{"compound": "tricopper antimonide", "space_group": "I4̄3d, cubic", "system": "Sb and Cu on each other's sites, charge: 0", "method": "ML-r2SCAN", "site-exchange energy for two neighboring atoms [eV]": 2.18}
{"compound": "Mg₂Mn₃ScS₈", "space_group": "C2/m, monoclinic", "system": "Sc and Mg on each other's sites, charge: 0", "method": "ML-r2SCAN", "site-exchange energy for two neighboring atoms [eV]": 0.06}
{"compound": "ZrRuP₂", "space_group": "Cmcm, orthorhombic", "system": "Ru and Zr on each other's sites, charge: 0", "method": "ML-r2SCAN", "site-exchange energy for two neighboring atoms [eV]": 3.04}
{"compound": "Li₂LaGa₄", "space_group": "R3̄m, rhombohedral", "system": "Ga and La on each other's sites, charge: 0", "method": "ML-r2SCAN", "site-exchange energy for two neighboring atoms [eV]": 3.21}
{"compound": "CeSiBO₅", "space_group": "P3₁, trigonal", "system": "Ce and B on each other's sites, charge: 0", "method": "ML-r2SCAN", "site-exchange energy for two neighboring atoms [eV]": 4.45}
{"compound": "Sc₃GeC", "space_group": "C2/m, monoclinic", "system": "Ge and Sc on each other's sites, charge: 0", "method": "ML-r2SCAN", "site-exchange energy for two neighboring atoms [eV]": 5.53}
{"compound": "ZnGa₄AlAs₆", "space_group": "P4̄m2, tetragonal", "system": "Zn and As on each other's sites, charge: 0", "method": "ML-r2SCAN", "site-exchange energy for two neighboring atoms [eV]": 1.49}
{"compound": "AgGa₂Al₂", "space_group": "R3̄m, rhombohedral", "system": "Ga and Al on each other's sites, charge: 0", "method": "ML-r2SCAN", "site-exchange energy for two neighboring atoms [eV]": 0.13}
{"compound": "Cs₂BaO₂", "space_group": "Pbcn, orthorhombic", "system": "Ba and Cs on each other's sites, charge: 0", "method": "ML-r2SCAN", "site-exchange energy for two neighboring atoms [eV]": 0.46}
{"compound": "Co2HfSn", "space_group": "Fm-3m", "system": "Sn and Hf on each other's sites, charge: 0", "method": "ML-r2SCAN", "site-exchange energy for two neighboring atoms [eV]": 2.71}
{"compound": "La4NiGa", "space_group": "P21/m", "system": "Ni and Ga on each other's sites, charge: 0", "method": "ML-r2SCAN", "site-exchange energy for two neighboring atoms [eV]": 0.47}
{"compound": "YScS₄", "space_group": "C2/c, monoclinic", "system": "Sc and Y on each other's sites, charge: 0", "method": "ML-r2SCAN", "site-exchange energy for two neighboring atoms [eV]": 0.40}
{"compound": "ZrCuY", "space_group": "P31m, trigonal", "system": "Cu and Y on each other's sites, charge: 0", "method": "ML-r2SCAN", "site-exchange energy for two neighboring atoms [eV]": 2.32}
{"compound": "OSn2As2", "space_group": "R-3m", "system": "Sn and O on each other's sites, charge: 0", "method": "ML-r2SCAN+rVV10", "site-exchange energy for two neighboring atoms [eV]": 3.85}
{"compound": "Hg₂SnGeP₄", "space_group": "I4̄, tetragonal", "system": "Ge and Sn on each other's sites, charge: 0", "method": "ML-r2SCAN", "site-exchange energy for two neighboring atoms [eV]": 0.07}
{"compound": "Na2HgTe2", "space_group": "Ibam", "system": "Hg and Na on each other's sites, charge: 0", "method": "ML-r2SCAN", "site-exchange energy for two neighboring atoms [eV]": 0.90}
{"compound": "C₁₂H₁₈BrNO₃", "space_group": "P2₁, monoclinic", "system": "H and N on each other's sites, charge: 0", "method": "ML-r2SCAN", "site-exchange energy for two neighboring atoms [eV]": 0.97}
{"compound": "CuRuP", "space_group": "P6̄2m, hexagonal", "system": "Ru and Cu on each other's sites, charge: 0", "method": "ML-r2SCAN", "site-exchange energy for two neighboring atoms [eV]": 1.33}
{"compound": "Cr₄GeSn₇", "space_group": "I2₁2₁2₁, orthorhombic", "system": "Ge and Sn on each other's sites, charge: 0", "method": "ML-r2SCAN", "site-exchange energy for two neighboring atoms [eV]": 0.04}
{"compound": "germanium disulfide", "space_group": "I4̄2d, tetragonal", "system": "Ge and S on each other's sites, charge: 0", "method": "ML-r2SCAN+rVV10", "site-exchange energy for two neighboring atoms [eV]": 3.49}
{"compound": "FeS", "space_group": "P-62c", "system": "Fe and S on each other's sites, charge: 0", "method": "ML-r2SCAN", "site-exchange energy for two neighboring atoms [eV]": 5.95}
{"compound": "La2NiTiO6", "space_group": "P21/c", "system": "Ni and Ti on each other's sites, charge: 0", "method": "ML-r2SCAN+U", "site-exchange energy for two neighboring atoms [eV]": 0.62}
{"compound": "SiGe₃Pd₄Au₂", "space_group": "Cm, monoclinic", "system": "Au and Ge on each other's sites, charge: 0", "method": "ML-r2SCAN", "site-exchange energy for two neighboring atoms [eV]": 0.24}
{"compound": "CuSr₂AlS₄", "space_group": "I4̄2m, tetragonal", "system": "Cu and Sr on each other's sites, charge: 0", "method": "ML-r2SCAN", "site-exchange energy for two neighboring atoms [eV]": 2.32}